Learned estimates of DFT results for known or invented materials.

With ML-hybrid DFT (HSE06), we obtain for CsRbNaAs (space group P-3m1, trigonal) an estimated bandgap of 0.73 eV.